Machine-learning estimates, not calculations

When Al on Si's site next to Br on Si's site in diamond cubic Si in Fd-3m is calculated with ML-HSE06, the pair binding energy for Al_Si⁻¹ + Br_Si⁺¹ -> (Al_Si-Br_Si)⁰ (energy released on pairing) is 1.33 eV.